Approximate values from a learned model for real and hypothetical materials (not simulated directly):

We ran ML-r2SCAN+U shifted to the HSE06 gap on Rb2KZrCl6 (Pmmn) and found that its ideal solar cell efficiency η (thickness L = 0.5 μm, direct absorption) is 9.0 %.
When Sr2TeN3 (P-1) is calculated with ML-r2SCAN shifted to the HSE06 gap, the ideal solar cell efficiency η (thickness L = 0.5 μm, direct absorption) is 23.3 %.
When Co3Pr4(PO4)6 (P-1) is calculated with ML-r2SCAN+U shifted to the HSE06 gap, the ideal solar cell efficiency η (thickness L = 0.5 μm, direct absorption) is 0.2 %.
When Ba2SrMgSb2H2 (P-1) is calculated with ML-r2SCAN+rVV10 shifted to the HSE06 gap, the ideal solar cell efficiency η (thickness L = 0.5 μm, direct absorption) is 19.0 %.
When AgCO2Br3 (Pbcm) is calculated with ML-r2SCAN shifted to the HSE06 gap, the ideal solar cell efficiency η (thickness L = 0.5 μm, direct absorption) is 0.7 %.
When Sr2MnTl2InF18 (P1) is calculated with ML-r2SCAN+U shifted to the HSE06 gap, the ideal solar cell efficiency η (thickness L = 0.5 μm, direct absorption) is 1.5 %.
When K2NaHoF6 (I4/m) is calculated with ML-r2SCAN shifted to the HSE06 gap, the ideal solar cell efficiency η (thickness L = 0.5 μm, direct absorption) is 0.0 %.
When SnS3 (P2_12_12) is calculated with ML-r2SCAN+rVV10 shifted to the HSE06 gap, the ideal solar cell efficiency η (thickness L = 0.5 μm, direct absorption) is 25.1 %.
When Pb6H9BrSr2O2 (C2/c) is calculated with ML-r2SCAN+rVV10 shifted to the HSE06 gap, the ideal solar cell efficiency η (thickness L = 0.5 μm, direct absorption) is 12.9 %.
We ran ML-r2SCAN+U shifted to the HSE06 gap on Fe3Bi6Mo4AsO22 (R3) and found that its ideal solar cell efficiency η (thickness L = 0.5 μm, direct absorption) is 21.7 %.
We ran ML-r2SCAN shifted to the HSE06 gap on Cs2CuAsO4 (P2_1/m) and found that its ideal solar cell efficiency η (thickness L = 0.5 μm, direct absorption) is 0.0 %.
We ran ML-r2SCAN+rVV10 shifted to the HSE06 gap on FrRb3Cu4Sb2As2 (P-42m) and found that its ideal solar cell efficiency η (thickness L = 0.5 μm, direct absorption) is 25.2 %.